A fitted model's guesses for materials that may not exist:

NaTeO3F [P-1], at 300 K
functional: ML-r2SCAN
κ_lat without phonon-isotope scattering: 2.4 W/m-K

BaCe2CoSe5 [No. 140], at a temperature of 300 K
functional: ML-r2SCAN
κ_lat without phonon-isotope scattering: 0.9 W/m-K

Gd6IrO12 [No. 148], at a temperature of 300 K
functional: ML-r2SCAN
κ_lat without phonon-isotope scattering: 5 W/m-K

LaTaRh2Sb2 [No. 31], at a temperature of 300 K
functional: ML-r2SCAN
κ_lat without phonon-isotope scattering: 5 W/m-K

ZnGeTe2O8 [No. 9], at a temperature of 300 K
functional: ML-r2SCAN
κ_lat without phonon-isotope scattering: 4 W/m-K

Na2Ca3Al2F14 [No. 199], at a temperature of 300 K
functional: ML-r2SCAN
κ_lat without phonon-isotope scattering: 1.3 W/m-K

Eu2BrIF2 [No. 99], at a temperature of 300 K
functional: ML-r2SCAN
κ_lat without phonon-isotope scattering: 1.9 W/m-K

BaRaYInO5 [Imma], at 300 K
functional: ML-r2SCAN+U
κ_lat without phonon-isotope scattering: 1.7 W/m-K